Machine-learning estimates, not calculations

compound	theory	remark	result
fcc Ag(111) grown on orthorhombic Hf₃AlN(010)	estimated r2SCAN+rVV10	-	interface separation energy 3.1 J m-2
PbFCl-type BaHCl(001) grown on cubic BAs(110)	estimated r2SCAN+rVV10	-	interface separation energy 0.3 J m-2
orthorhombic Pd₃Te₂(010) grown on cubic HfB₁₂(110)	estimated r2SCAN+rVV10	-	interface separation energy 2.7 J m-2
hcp Tl(0001) grown on cubic LuRh₂(111)	estimated r2SCAN+rVV10	-	interface separation energy 2.3 J m-2
tetragonal Nb₃Si₂(111) grown on hexagonal Ti(10-10)	estimated r2SCAN+rVV10	-	interface separation energy 4.7 J m-2
cubic Ni₃Ge(111) grown on cubic NiMnSb(100)	estimated r2SCAN+rVV10	-	interface separation energy 3.1 J m-2
TiAl(101)/CoSi₂(110) interface	estimated r2SCAN+rVV10	this method has passed no lab check, and failed one on pairs that react	work of interfacial separation per unit area 3.6 J m-2
Pm-3m RuAl(100) on P42/n Zr3Ge(100)	estimated r2SCAN+rVV10	-	interface separation energy 5.7 J m-2
bcc Mo(100) grown on B₂₇-TiB(001)	estimated r2SCAN+rVV10	-	interface separation energy 7.1 J m-2
CsCl-type TbZn(110) grown on antifluorite K₂Te(111)	estimated r2SCAN+rVV10	this method failed a lab check: work of separation	interface separation energy 0.6 J m-2
CsCl-type NdHg(110) grown on cubic SiGe(110)	estimated r2SCAN+rVV10	this method failed a lab check: work of separation	interface separation energy 2.4 J m-2
Fm-3m NdTe(100) on I4/mmm TiH2(112)	estimated r2SCAN+rVV10	-	interface separation energy 1.4 J m-2